| Crystal | Method | Remark | Result |
|---|---|---|---|
| amorphous In0.9Si0.1O1.55 on a GaN substrate | ML-r2SCAN with hybrid band edges | a learned potential made the glass; this method failed a lab check | conduction-edge offset (In0.9Si0.1O1.55 relative to GaN) -1.29 eV |
| amorphous Nb2Zr2O9 on a GaN substrate | ML-r2SCAN with hybrid band edges | a learned potential made the glass; this method failed a lab check | conduction-edge offset (Nb2Zr2O9 relative to GaN) 0.92 eV |
| amorphous B1O1.09N0.27 on 4H-SiC | ML-r2SCAN with hybrid band edges | a learned potential made the glass; this method failed a lab check | conduction-edge offset (B1O1.09N0.27 relative to 4H-SiC) 3.52 eV |
| amorphous Sc0.8Ge0.2O1.6 on 4H-SiC | ML-r2SCAN with hybrid band edges | a learned potential made the glass; this method failed a lab check | conduction-edge offset (Sc0.8Ge0.2O1.6 relative to 4H-SiC) 0.71 eV |
| amorphous Hf0.9Ga0.1O1.95 on monolayer MoS2 | ML-r2SCAN with hybrid band edges | a learned potential made the glass; this method failed a lab check | conduction-edge offset (Hf0.9Ga0.1O1.95 relative to MoS2) 2.22 eV |
| amorphous Al0.5Ti0.5O1.5N0.17 on Si | ML-r2SCAN with hybrid band edges | a learned potential made the glass; this method failed a lab check | conduction-edge offset (Al0.5Ti0.5O1.5N0.17 relative to Si) 0.31 eV |
| amorphous Al0.6Hf0.4O1.7 on a 4H-SiC substrate | ML-r2SCAN with hybrid band edges | a learned potential made the glass; this method failed a lab check | conduction-edge offset (Al0.6Hf0.4O1.7 relative to 4H-SiC) 1.11 eV |
| amorphous Hf0.6La0.4O1.8 on a Si3Ge substrate | ML-r2SCAN with hybrid band edges | a learned potential made the glass; this method failed a lab check | conduction-edge offset (Hf0.6La0.4O1.8 relative to Si3Ge) 2.03 eV |
| amorphous Ta2O3 on a GaN substrate | ML-r2SCAN with hybrid band edges | a learned potential made the glass; this method failed a lab check | conduction-edge offset (Ta2O3 relative to GaN) 1.06 eV |
| amorphous Mg0.6Zr0.4O1.02N0.25 on GaN | ML-r2SCAN with hybrid band edges | a learned potential made the glass; this method failed a lab check | conduction-edge offset (Mg0.6Zr0.4O1.02N0.25 relative to GaN) 1.04 eV |
| amorphous B0.7Er0.3O1.5 on a 4H-SiC substrate | ML-r2SCAN with hybrid band edges | a learned potential made the glass; this method failed a lab check; 4f levels left out | conduction-edge offset (B0.7Er0.3O1.5 relative to 4H-SiC) 2.06 eV |
| amorphous Ba0.7Hf0.3O1.3 on a Si substrate | ML-r2SCAN with hybrid band edges | a learned potential made the glass; this method failed a lab check | conduction-edge offset (Ba0.7Hf0.3O1.3 relative to Si) 1.22 eV |
| amorphous SiN0.36O1.45 on a SiGe substrate | ML-r2SCAN with hybrid band edges | a learned potential made the glass; this method failed a lab check | conduction-edge offset (Si1O1.45N0.36 relative to SiGe) 3.24 eV |
| amorphous La0.8Al0.2O1.5 on a SiGe substrate | ML-r2SCAN with hybrid band edges | a learned potential made the glass; this method failed a lab check | conduction-edge offset (La0.8Al0.2O1.5 relative to SiGe) 2.38 eV |
| amorphous Tm0.7Ti0.3O1.2N0.3 on GaN | ML-r2SCAN with hybrid band edges | a learned potential made the glass; this method failed a lab check; 4f levels left out | conduction-edge offset (Tm0.7Ti0.3O1.2N0.3 relative to GaN) 1.00 eV |
| amorphous B0.9Si0.1Se1.33N0.15 on a GaN substrate | ML-r2SCAN with hybrid band edges | a learned potential made the glass; this method failed a lab check | conduction-edge offset (B0.9Si0.1Se1.33N0.15 relative to GaN) 1.99 eV |
| amorphous HfSiO4 on an AlGaAs2 substrate | ML-r2SCAN with hybrid band edges | a learned potential made the glass; this method failed a lab check | conduction-edge offset (HfSiO4 relative to AlGaAs2) 1.93 eV |
| amorphous Al0.7Si0.3O1.65 on a MoSe2 monolayer substrate | ML-r2SCAN with hybrid band edges | a learned potential made the glass; this method failed a lab check | conduction-edge offset (Al0.7Si0.3O1.65 relative to MoSe2) 1.87 eV |
| amorphous Sr0.7Zr0.3O1.3 on GaN | ML-r2SCAN with hybrid band edges | a learned potential made the glass; this method failed a lab check | conduction-edge offset (Sr0.7Zr0.3O1.3 relative to GaN) 1.55 eV |
| amorphous La0.9Mg0.1O1.05N0.26 on GaN | ML-r2SCAN with hybrid band edges | a learned potential made the glass; this method failed a lab check | conduction-edge offset (La0.9Mg0.1O1.05N0.26 relative to GaN) 0.82 eV |
| amorphous Zr0.8Ta0.2O2.1 on an In2AsP substrate | ML-r2SCAN with hybrid band edges | a learned potential made the glass; this method failed a lab check | conduction-edge offset (Zr0.8Ta0.2O2.1 relative to In2AsP) 2.42 eV |
| amorphous Zr0.8Si0.2O1.2 on a GaN substrate | ML-r2SCAN with hybrid band edges | a learned potential made the glass; this method failed a lab check | conduction-edge offset (Zr0.8Si0.2O1.2 relative to GaN) 1.41 eV |
| amorphous Si0.8Hf0.2O2 on monolayer MoSe2 | ML-r2SCAN with hybrid band edges | a learned potential made the glass; this method failed a lab check | conduction-edge offset (Si0.8Hf0.2O2 relative to MoSe2) 2.48 eV |
| amorphous Al0.6Er0.4O1.29N0.14 on a GaN substrate | ML-r2SCAN with hybrid band edges | a learned potential made the glass; this method failed a lab check; 4f levels left out | conduction-edge offset (Al0.6Er0.4O1.29N0.14 relative to GaN) 1.88 eV |
| amorphous In0.7Ti0.3O1.65 on GaN | ML-r2SCAN with hybrid band edges | a learned potential made the glass; this method failed a lab check | conduction-edge offset (In0.7Ti0.3O1.65 relative to GaN) -0.68 eV |
| amorphous Mg0.5Ti0.5Se1.29N0.14 on a Ge substrate | ML-r2SCAN with hybrid band edges | a learned potential made the glass; this method failed a lab check | conduction-edge offset (Mg0.5Ti0.5Se1.29N0.14 relative to Ge) 1.29 eV |
| amorphous Si0.7Sc0.3O1.13P0.48 on a GaN substrate | ML-r2SCAN with hybrid band edges | a learned potential made the glass; this method failed a lab check | conduction-edge offset (Si0.7Sc0.3O1.13P0.48 relative to GaN) 2.68 eV |
| amorphous PYO4 on Ge7Sn | ML-r2SCAN with hybrid band edges | a learned potential made the glass; this method failed a lab check | conduction-edge offset (PYO4 relative to Ge7Sn) 4.21 eV |
| amorphous Pb0.4Ti0.6O2 on a GaN substrate | ML-r2SCAN with hybrid band edges | a learned potential made the glass; this method failed a lab check | conduction-edge offset (Ti0.6Pb0.4O2 relative to GaN) 0.71 eV |
| amorphous TiN0.19O1.71 on a Si substrate | ML-r2SCAN with hybrid band edges | a learned potential made the glass; this method failed a lab check | conduction-edge offset (Ti1O1.71N0.19 relative to Si) -0.06 eV |
| amorphous DyInO3 on Ge | ML-r2SCAN with hybrid band edges | a learned potential made the glass; this method failed a lab check; 4f levels left out | conduction-edge offset (DyInO3 relative to Ge) 0.66 eV |
| amorphous Y0.6Ga0.4O1.5 on a GaN substrate | ML-r2SCAN with hybrid band edges | a learned potential made the glass; this method failed a lab check | conduction-edge offset (Y0.6Ga0.4O1.5 relative to GaN) 1.08 eV |